Surrogate-model predictions

ML-r2SCAN meta-GGA predicts that tetragonal Sc₄RhBi intermetallic (P4/mmm, no. 123) has a mean sound speed of 2.64 km/s.
ML-r2SCAN meta-GGA gives HfCdSi2Ni4 (P63/mmc) a mean sound speed of 3.27 km/s.
ML-r2SCAN meta-GGA predicts that orthorhombic La₃Ge₂Pt₂Ni₄ (Immm, no. 71) has a mean sound speed of 2.03 km/s.
ML-r2SCAN meta-GGA predicts that triclinic Ni₈Ge₈Pd₃Au₆ (P1, no. 1) has a mean sound speed of 1.97 km/s.